These calculated values have been blurred a little, so none is exact.

The value we adopt for the approximate r²SCAN 3D migration barrier of gallium-vacancy-assisted migration of gallium-site zinc in gallium phosphide (GaP) (charge state -4) (remark: The guest and the vacancy have formal charges of one sign, so they may repel, and be kept together only by the definition) is 2.2 eV.
The approximate r²SCAN prediction for the 3D migration barrier of diffusion of interstitial gold in yttrium fluoride (YF<sub>3</sub>) (Pnma, orthorhombic, charge state -1) is about 0.55 eV.
Modelling Mg migration by the vacancy mechanism in CaF2 (Fm-3m, fluorite-type, on Ca's site, paired with a vacancy of Ca, charge -2) with approximate HSE, one finds that the 3D migration barrier is 2.15 eV.
We consider nitrogen-vacancy-assisted migration of nitrogen-site phosphorus in boron nitride (BN) (P6<sub>3</sub>/mmc, hexagonal, charge state +1), for which the approximate r²SCAN energy barrier for migration within the (0 0 1) plane is 5.67 eV.
Density functional theory with approximate r²SCAN puts the energy barrier for migration within the (0 0 1) plane for diffusion of interstitial hydrogen in lanthana (La<sub>2</sub>O<sub>3</sub>) (P-3m1, hexagonal, charge state +1) at about 0.57 eV.
This section concerns diffusion of interstitial vanadium in germania (GeO<sub>2</sub>) (P3<sub>1</sub>21, α-quartz, charge state +2, unpaired electrons: 3), whose migration barrier height along [0 0 1] in approximate r²SCAN is about 0.14 eV.
Approximate HSE migration barrier height along [0 0 1] for diffusion of interstitial sulfur in hafnia (HfO<sub>2</sub>) (Pca2<sub>1</sub>, polar orthorhombic, charge state +2): 1.3 eV.
[approximate HSE] The 3D migration barrier for Mg migration by the interstitial mechanism in Sc2O3 (Ia-3, bixbyite, charge +2) (remark: 1 of the search's elastic bands or relaxations gave no result, which could hide a lower path) is about 1.88 eV.
In the case of nickel-vacancy-assisted migration of nickel-site zirconium in nickel disilicide (NiSi<sub>2</sub>) (Fm-3m, fluorite-type) (remark: In r2SCAN the search met a form with two or more host atoms on other elements' sites, 2.4 eV under the path's top; The r2SCAN search in 96 sites also met a path whose top is at only about 3.2 eV), the E<sub>m</sub> (along [0 1 1] and possibly other directions) from approximate r²SCAN is about 3.23 eV.
Note on hafnium-vacancy-assisted migration of hafnium-site niobium in hafnia (HfO<sub>2</sub>) (P2<sub>1</sub>/c, monoclinic, charge state -3): migration barrier height along [0 0 1] with approximate HSE is about 3.13 eV.
For the 3D migration barrier for Zn migration by the vacancy mechanism in Ru (P63/mmc, hcp, on Ru's site, paired with a vacancy of Ru), the approximate r²SCAN value is about 2.6 eV.
